ML estimates for real and hypothetical materials

ML-DFT (r2SCAN) predicts that Ba₄La₂Bi₂Mg₃NiTa₄O₂₄ (P1̄) (remark: without LO-TO splitting) has a top optical phonon of 796 cm⁻¹.
ML-r2SCANh gives Gd₄Y₄S₃N₄O₃ (C2) (remark: without LO-TO splitting) a top optical phonon of 635 cm⁻¹.
ML-DFT (r2SCAN) gives BaSr₃Cu₂SiO₇ (I4/mcm) (remark: without LO-TO splitting) a top optical phonon of 875 cm⁻¹.
ML-DFT (r2SCAN) predicts that Ag₆Te₈MoW (Fddd) (remark: without LO-TO splitting) has a top optical phonon of 242 cm⁻¹.